Surrogate-model predictions

Within estimated r2SCAN+rVV10, R-3m GaGeTe(0001) on Pnma SrCaSn(100) is found to have a work of separation of 0.53 J/m². Within estimated r2SCAN+rVV10, P6/mmm SrPd5(0001) on P6/mmm CoSn(20-21) is found to have a work of separation of 3.27 J/m². Pd(001) on Si-ended Mo5Si3(110) (W5Si3 structure) was studied in estimated r2SCAN+rVV10 (remark: this method has passed no lab check, and failed one on pairs that react), where its work of separation equals 4.12 J/m². Within estimated r2SCAN+rVV10, Pm-3m Cu3Au(111) on P42/mnm GeO2(101) (remark: this method failed a lab check: work of separation) is found to have a work of separation of 1.34 J/m². hexagonal C(0001) deposited on tetragonal Th₂N₂Te(102) was studied in estimated r2SCAN+rVV10 (remark: this method failed a lab check: work of separation), where its work of separation equals 0.39 J/m². Within estimated r2SCAN+rVV10, hexagonal Ru(101̄1) deposited on tetragonal MnAl(201) is found to have a work of separation of 4.43 J/m². fcc Au(111) deposited on monoclinic HfO₂(101̄) was studied in estimated r2SCAN+rVV10 (remark: this method failed a lab check: work of separation), where its work of separation equals 0.89 J/m². Within estimated r2SCAN+rVV10, Mo(110) on TiAl-ended Ti3AlN(111) (antiperovskite structure) (remark: this method has passed no lab check, and failed one on pairs that react) is found to have a work of separation of 5.15 J/m². Ni(001) on WB(112) (α-MoB structure) was studied in estimated r2SCAN+rVV10 (remark: this method has passed no lab check, and failed one on pairs that react), where its work of separation equals 4.72 J/m². orthorhombic YSi(111) deposited on orthorhombic PtSi(100) was studied in estimated r2SCAN+rVV10, where its work of separation equals 2.53 J/m². Within estimated r2SCAN+rVV10, C49 ZrSi₂(021) deposited on tetragonal W₂B(101) is found to have a work of separation of 4.04 J/m². Within estimated r2SCAN+rVV10, MnP-type PtSi(011) covered by Pb(111) (remark: this method has passed no lab check, and failed one on pairs that react) is found to have a work of separation of 1.34 J/m². tetragonal AgInSe₂(101) deposited on hexagonal WSe₂(0001) was studied in estimated r2SCAN+rVV10, where its work of separation equals 0.22 J/m². Within estimated r2SCAN+rVV10, hexagonal BaAg₅(101̄0) deposited on fcc Co(111) is found to have a work of separation of 2.18 J/m². Within estimated r2SCAN+rVV10, D022 NbGa₃(001) deposited on C15 ZrW₂(100) is found to have a work of separation of 4.55 J/m². Within estimated r2SCAN+rVV10, cubic Nb₃Ge(111) deposited on hexagonal Ru(0001) is found to have a work of separation of 4.48 J/m². Within estimated r2SCAN+rVV10, rhombohedral KErS₂(101̄4) deposited on cubic CsCl(110) is found to have a work of separation of 0.45 J/m². tetragonal Hf₃Si₂(110) deposited on hexagonal Co(101̄0) was studied in estimated r2SCAN+rVV10, where its work of separation equals 4.39 J/m². Within estimated r2SCAN+rVV10, Cu(001) on RhSi(001) (FeSi structure) (remark: this method has passed no lab check, and failed one on pairs that react) is found to have a work of separation of 2.86 J/m². fcc Rh(100) deposited on C-type Pr₂O₃(110) was studied in estimated r2SCAN+rVV10 (remark: this method failed a lab check: work of separation), where its work of separation equals 2.07 J/m². Pm-3m ScPt3(111) on P63/mmc Ru(0001) was studied in estimated r2SCAN+rVV10, where its work of separation equals 4.33 J/m². Within estimated r2SCAN+rVV10, cubic LaH₂(111) deposited on monoclinic Y₂Si₂O₇(110) (remark: this method failed a lab check: work of separation) is found to have a work of separation of 1.2 J/m². hexagonal Ru(0001) deposited on α-V₃S(101) was studied in estimated r2SCAN+rVV10, where its work of separation equals 4.43 J/m². Within estimated r2SCAN+rVV10, cubic LaPd₃(111) deposited on trigonal Co₂AlSi₂(0001) is found to have a work of separation of 2.95 J/m². rhombohedral LiPb(011̄2) deposited on β-Mo₂N(001) was studied in estimated r2SCAN+rVV10, where its work of separation equals 1.83 J/m². Within estimated r2SCAN+rVV10, anti-CdI2-type Nb₂C(0001) covered by Ce(001) (remark: this method has passed no lab check, and failed one on pairs that react) is found to have a work of separation of 3.29 J/m². Within estimated r2SCAN+rVV10, tetragonal Nb₃Si₂(100) deposited on orthorhombic Al₂TiO₅(011) (remark: this method failed a lab check: work of separation) is found to have a work of separation of 1.71 J/m². pyrite-type PdSb₂(110) deposited on cubic DyH₂(111) was studied in estimated r2SCAN+rVV10, where its work of separation equals 1.79 J/m². WC-type MoP(101̄0) deposited on rhombohedral NiS(112̄0) was studied in estimated r2SCAN+rVV10, where its work of separation equals 1.55 J/m². Within estimated r2SCAN+rVV10, Pa-3 ZnSe2(100) on I4/mmm PbF4(001) is found to have a work of separation of 0.93 J/m². α2-Ti₃Al(101̄0) deposited on fluorite-type NiSi₂(110) was studied in estimated r2SCAN+rVV10, where its work of separation equals 3.42 J/m². Within estimated r2SCAN+rVV10, rhombohedral KTbS₂(0001) deposited on zinc-blende BeTe(111)A is found to have a work of separation of 0.32 J/m².